# Values estimated by a neural network for real and hypothetical materials (not simulated directly)

crystalline NbC in contact with HfO2 by ML-r²SCAN (remark: a learned potential made the glass; this method failed a lab check) -> effective work function 4.1 eV
crystalline Pt3Ta in contact with Al2O3 by ML-r²SCAN (remark: a learned potential made the glass; this method failed a lab check) -> effective work function 4.9 eV
Pt3Pb in contact with ZrO2, interfacial oxygen 4.5 nm⁻² by ML-r²SCAN (remark: a learned potential made the glass; this method failed a lab check) -> effective work function 5.5 eV
Al3Mo in contact with ZrO2 by ML-r²SCAN (remark: a learned potential made the glass; this method failed a lab check) -> effective work function 3.7 eV
AlCr in contact with ZrO2 by ML-r²SCAN (remark: a learned potential made the glass; this method failed a lab check) -> effective work function 3.7 eV
crystalline Ta3Mo in contact with HfSiO4, interfacial oxygen 2 nm⁻² by ML-r²SCAN (remark: a learned potential made the glass; this method failed a lab check) -> effective work function 4.2 eV
largely disordered AgZn in contact with ZrO2, interfacial oxygen 7 nm⁻² by ML-r²SCAN (remark: a learned potential made the glass; this method failed a lab check) -> effective work function 4.9 eV
crystalline IrRu in contact with ZrO2 by ML-r²SCAN (remark: a learned potential made the glass; this method failed a lab check) -> effective work function 4.8 eV
BaSi3 in contact with SiO2 by ML-r²SCAN (remark: a learned potential made the glass; this method failed a lab check) -> effective work function 3.0 eV
La3Mg in contact with HfO2, interfacial oxygen 7 nm⁻² by ML-r²SCAN (remark: a learned potential made the glass; this method failed a lab check) -> effective work function 3.3 eV
crystalline Lu3Cu in contact with ZrO2, interfacial oxygen 2 nm⁻² by ML-r²SCAN (remark: a learned potential made the glass; this method failed a lab check) -> effective work function 3.5 eV
Cu3Ta in contact with Al2O3, interfacial oxygen 4.5 nm⁻² by ML-r²SCAN (remark: a learned potential made the glass; this method failed a lab check) -> effective work function 4.8 eV
crystalline Pt3AuN4 in contact with Al2O3, interfacial oxygen 7 nm⁻² by ML-r²SCAN (remark: a learned potential made the glass; this method failed a lab check) -> effective work function 6.0 eV
Al3La in contact with SiO2 by ML-r²SCAN (remark: a learned potential made the glass; this method failed a lab check) -> effective work function 3.3 eV
crystalline HfLu in contact with Al2O3, interfacial oxygen 2 nm⁻² by ML-r²SCAN (remark: a learned potential made the glass; this method failed a lab check) -> effective work function 3.3 eV
BeLa in contact with HfO2 by ML-r²SCAN (remark: a learned potential made the glass; this method failed a lab check) -> effective work function 3.3 eV